Estimated by a model fitted to DFT

1. Sb(0001) in contact with RuO₂(101): surrogate r²SCAN+rVV10 (remark: this method has passed no lab check, and failed one on pairs that react) work of separation 0.77 J/m²